Estimated by a model fitted to DFT

a Be (0001)/PdCoO$_2$ (01−12) stack was studied in ML-r2SCAN+rVV10 (remark: this method has passed no lab check, and failed one on pairs that react), where its ideal work of separation (W$_{sep}$) equals 2.8 J/m^2. Within ML-r2SCAN+rVV10, a LiTl (100)/Ni$_3$Se$_2$ (10-11) junction is found to have a separation work of 1.4 J/m^2. Within ML-r2SCAN+rVV10, a FeNi (001)/SrAl$_4$O$_7$ (001) junction (remark: this method failed a lab check: work of separation) is found to have a separation work of 1.9 J/m^2. an Ag (110)/Ti$_3$InN (110) junction was studied in ML-r2SCAN+rVV10, where its separation work equals 3.6 J/m^2. Within ML-r2SCAN+rVV10, a Zr$_5$Al$_3$C (10-10)/Ni$_3$Sn$_4$ (001) junction is found to have a separation work of 2.9 J/m^2. a TlInS$_2$ (0001)/InSe (0001) (P6$_3$/mmc) junction was studied in ML-r2SCAN+rVV10, where its separation work equals 0.2 J/m^2. Rh(001) on CoSi(110) (FeSi structure) was studied in ML-r2SCAN+rVV10 (remark: this method has passed no lab check, and failed one on pairs that react), where its ideal work of separation (W$_{sep}$) equals 4.3 J/m^2. Within ML-r2SCAN+rVV10, P6/mmm ZrB2(10-11) on Pmmn TaNi3(001) is found to have a separation work of 4.1 J/m^2. Within ML-r2SCAN+rVV10, a CoB (110)/LiZn (100) junction is found to have a separation work of 3.1 J/m^2. Within ML-r2SCAN+rVV10, Pm-3m SrTl(100) on I-42d CuInSe2(101) (remark: this method failed a lab check: work of separation) is found to have a separation work of 1.7 J/m^2. Within ML-r2SCAN+rVV10, Pm-3m HoTl(100) on R-3m CuRhO2(01-12) (remark: this method failed a lab check: work of separation) is found to have a separation work of 3.9 J/m^2. Within ML-r2SCAN+rVV10, P4/mmm Sr2Nb5O9(001) on I4/mcm Ba3TiS5(001) (remark: this method failed a lab check: work of separation) is found to have a separation work of 0.9 J/m^2. Within ML-r2SCAN+rVV10, an Er (0001)/hexagonal BN (0001) junction (remark: this method failed a lab check: work of separation) is found to have a separation work of 0.7 J/m^2. a TaNi$_2$ (001)/MnPt (101) junction was studied in ML-r2SCAN+rVV10, where its separation work equals 4 J/m^2. Within ML-r2SCAN+rVV10, a BaSrTi$_2$O$_6$ (100) [perovskite (110)]/Rb$_3$AuO (110) junction is found to have a separation work of 0.7 J/m^2. Within ML-r2SCAN+rVV10, a Pt$_5$Se$_4$ (001)/Ca$_3$AsN (100) junction (remark: this method failed a lab check: work of separation) is found to have a separation work of 1.5 J/m^2. a Pd$_7$Se$_2$ (001)/RbBr (100) junction was studied in ML-r2SCAN+rVV10 (remark: this method failed a lab check: work of separation), where its separation work equals 0.4 J/m^2. an Au (111)/AlInP$_2$ (112) [zincblende (110)] junction was studied in ML-r2SCAN+rVV10 (remark: this method failed a lab check: work of separation), where its separation work equals 1.3 J/m^2. an Os (0001)/AlF$_3$ (10−10) stack was studied in ML-r2SCAN+rVV10 (remark: this method failed a lab check: a work of adhesion's change between two substrates), where its ideal work of separation (W$_{sep}$) equals 0.3 J/m^2. Within ML-r2SCAN+rVV10, a TaAs (101)/MgB$_2$ (0001) junction is found to have a separation work of 3.7 J/m^2. Within ML-r2SCAN+rVV10, a TiTc (110)/Al (100) junction is found to have a separation work of 4.1 J/m^2. a Cr$_3$C$_2$ (001)/Rh (111) junction was studied in ML-r2SCAN+rVV10, where its separation work equals 5.3 J/m^2. Within ML-r2SCAN+rVV10, a MgPd (110)/Hf$_2$S (0001) junction is found to have a separation work of 3.2 J/m^2. Within ML-r2SCAN+rVV10, a Rh (111)/NbSi$_2$ (11−21) stack (remark: this method has passed no lab check, and failed one on pairs that react) is found to have an ideal work of separation (W$_{sep}$) of 5.2 J/m^2. Within ML-r2SCAN+rVV10, a CrB (111)/MgO (100) junction (remark: this method failed a lab check: work of separation) is found to have a separation work of 0.7 J/m^2. P63/mmc NbSe2(0001) on Pm-3m CoGa(111) was studied in ML-r2SCAN+rVV10, where its separation work equals 1.8 J/m^2. a PtCoO$_2$ (0001)/SrCaGe (100) junction was studied in ML-r2SCAN+rVV10 (remark: this method failed a lab check: work of separation), where its separation work equals 3.4 J/m^2. I-4 Ni3P(110) on Fm-3m Li2Te(111) was studied in ML-r2SCAN+rVV10 (remark: this method failed a lab check: work of separation), where its separation work equals 1 J/m^2. a Pd (110)/CaBr$_2$ (110) junction was studied in ML-r2SCAN+rVV10 (remark: this method failed a lab check: work of separation), where its separation work equals 0.7 J/m^2. I4/m Hf5Te4(110) on Fm-3m BaF2(111) was studied in ML-r2SCAN+rVV10 (remark: this method failed a lab check: work of separation), where its separation work equals 0.6 J/m^2. an Os (0001)/Nb$_2$C (100) junction was studied in ML-r2SCAN+rVV10, where its separation work equals 4.1 J/m^2. Within ML-r2SCAN+rVV10, a NbAu$_2$ (10-10)/CaSO$_4$ (100) junction (remark: this method failed a lab check: work of separation) is found to have a separation work of 1 J/m^2.